MnAl (C2/m, monoclinic) by ML-DFT-r2SCAN → E_f -0.25 eV per atom
Na2U7O22 (Pbam) by ML-DFT-HSE06 → predicted band gap 3.38 eV